Within ML-DFT-r2SCAN, cubic magnesium titanium oxide MgTi3O6 in Ia-3 is found to have a ħω_p of 1.3 eV.

Within ML-DFT-r2SCAN, tetragonal GdMgNb3AsC in I4/mmm is found to have a shear modulus of 70 GPa.